Estimates, from a fitted model

For each compound: ML-estimated highest phonon frequency [cm^-1]; ML-estimated bulk modulus [gigapascals]; ML-estimated Debye characteristic temperature [K]; ML-estimated heat conductivity [W/(cm K)]; ML-estimated average volume per atom [Å³]
Ge1 Li2 O9 Si3: 1108, 90, 650, 0.0367, 11.19
SmInBi3B9O21: 1427, 63, 370, 0.0177, 11.73
I9 K3 Sb2: 174, 13, 120, 0.00337, 43.7
Tl1.8Bi0.2O3: 603, 130, 260, 0.0202, 14.51
C0.04Ce2.96AlN0.95: 403, 70, 250, 0.065, 24.3
As1 Cd1 Ni1: 214, 100, 240, 0.210, 16.81
O6 Pt1 Sr1 Tm2 (space group R-3): 679, 160, 380, 0.0243, 12.85
PbSn0.57Ti0.43O3: 699, 110, 310, 0.0238, 13.21
LiZnB14 (space group Imma): 1110, 180, 1100, 0.194, 7.77
chalcopyrite ZnSiSb2: 354, 59, 280, 0.125, 27.0
Mg0.0007BeAl1.9917Cr0.006Fe0.0016O4: 897, 240, 1000, 0.291, 8.14
Ti5Ni3: 313, 150, 370, 0.053, 14.60
Sb1 W1: 228, 140, 290, 0.165, 19.55
Ba1 Cu2 Ge2 (space group P21/m): 212, 62, 280, 0.267, 20.4
DyScTeO6: 757, 160, 470, 0.0445, 12.62
CaMg(SnO3)2: 697, 150, 520, 0.054, 11.83
K2NaAl0.99Cr0.01F6: 587, 51, 460, 0.0292, 13.45
Ni1 S1 Sn1: 337, 100, 330, 0.0284, 17.07
As2 Ge1 Ni1: 282, 90, 300, 0.156, 17.71
Cs2OsF6: 615, 20, 170, 0.0109, 18.96
Co2 Ge2 Yb1 (space group I4/mmm): 309, 120, 310, 0.249, 15.81
P1 Te3 Zn1: 419, 32, 170, 0.0124, 28.5
GeO4Sn: 852, 220, 610, 0.369, 10.64
Eu1 Ge2 Rh2: 265, 90, 250, 0.174, 18.24